Rough figures, taken from calculations and perturbed at random

{"formula": "OSn", "sg": "P4/nmm", "case": "cobalt hopping between interstitial positions, tetragonal, singly positive, unpaired electrons: 2", "xc": "approximate HSE06", "migration energy barrier Em parallel to the (0 0 1) plane [eV]": 0.87}
{"formula": "CaF2", "sg": "Fm-3m", "case": "Al migration by the vacancy mechanism, fluorite-type, on Ca's site, paired with a vacancy of Ca, charge -1", "xc": "approximate r²SCAN", "migration barrier for 3D percolation [eV]": 1.63}
{"formula": "Ag", "case": "silicon–vacancy pair moving on the silver sublattice", "xc": "approximate r²SCAN", "migration barrier for 3D percolation [eV]": 0.4}
{"formula": "Cu2O", "sg": "Pn-3m", "case": "aluminum hopping between interstitial positions, cuprite, triply positive", "xc": "approximate r²SCAN", "remark": "r2SCAN's barrier changed by +0.39 eV from the smaller supercell to the larger, so it may not be converged in the cell's size; The lowest form's or the saddle's largest moves, in the smaller cell and then in HSE06, add up to over 0.8 Å, so HSE06's value is less sure", "migration barrier for 3D percolation [eV]": 0.52}
{"formula": "O2Ti", "sg": "I41/amd", "case": "lanthanum hopping between interstitial positions, anatase, triply positive", "xc": "approximate HSE06", "migration energy barrier Em parallel to the (0 0 1) plane [eV]": 1.85}
{"formula": "GeSi", "sg": "F-43m", "case": "fluorine hopping between interstitial positions, ordered zinc-blende, singly positive", "xc": "approximate HSE06", "remark": "At the lowest form or the saddle a carrier is only weakly bound, and spreads over much of the supercell", "migration barrier for 3D percolation [eV]": 1.42}
{"formula": "Ta", "sg": "Im-3m", "case": "hydrogen hopping between interstitial positions, bcc", "xc": "approximate r²SCAN", "migration barrier for 3D percolation [eV]": 0.3}
{"formula": "O2Zr", "sg": "P21/c", "case": "tungsten hopping between interstitial positions, monoclinic, net charge +6", "xc": "approximate r²SCAN", "remark": "r2SCAN's barrier changed by -0.81 eV from the smaller supercell to the larger, so it may not be converged in the cell's size; The r2SCAN search in 96 sites also met a path whose top is at only about 2.0 eV", "migration barrier along [1 0 1] [eV]": 2}
{"formula": "GaP", "sg": "F-43m", "case": "Si migration by the interstitial mechanism, zinc-blende, charge 0", "xc": "approximate HSE06", "migration barrier for 3D percolation [eV]": 0.89}
{"formula": "Rh", "case": "vanadium–vacancy pair moving on the rhodium sublattice", "xc": "approximate r²SCAN", "migration barrier for 3D percolation [eV]": 1.55}
{"formula": "AsGa", "case": "molybdenum hopping between interstitial positions, net charge 0", "xc": "approximate r²SCAN", "remark": "If the spin changes on the way, to 4 unpaired electrons, the barrier in r2SCAN could be as low as 1.26 eV; If the spin changes on the way, to 4 unpaired electrons, the barrier in HSE06 could be as low as 1.27 eV; If the spin changes on the way, to 2 unpaired electrons, the barrier in r2SCAN in the smaller cell could be as low as 1.69 eV", "migration barrier for 3D percolation [eV]": 2.53}
{"formula": "MgO", "sg": "Fm-3m", "case": "N migration by the vacancy mechanism, rock-salt, on O's site, paired with a vacancy of O, charge -1", "xc": "approximate r²SCAN", "migration barrier for 3D percolation [eV]": 5.08}
{"formula": "SrTiO3", "sg": "I4/mcm", "case": "Br migration by the interstitial mechanism, tetragonal, charge +1", "xc": "approximate HSE06", "remark": "The lowest form's or the saddle's largest moves, in the smaller cell and then in HSE06, add up to over 0.8 Å, so HSE06's value is less sure", "migration barrier for 3D percolation [eV]": 1.5}
{"formula": "C", "sg": "Fd-3m", "case": "Sn migration by the vacancy mechanism, diamond-cubic, on C's site, paired with a vacancy of C, charge -2", "xc": "approximate r²SCAN", "remark": "r2SCAN's barrier changed by -0.90 eV from the smaller supercell to the larger, so it may not be converged in the cell's size", "migration barrier for 3D percolation [eV]": 9.51}
{"formula": "SnO2", "sg": "P42/mnm", "case": "Al migration by the interstitial mechanism, rutile, charge +3", "xc": "approximate HSE06", "migration barrier along [0 0 1] [eV]": 0.25}
{"formula": "ZnO", "sg": "P63mc", "case": "Hf migration by the interstitial mechanism, wurtzite, charge +4", "xc": "approximate HSE06", "migration energy barrier Em parallel to the (0 0 1) plane [eV]": 1.9}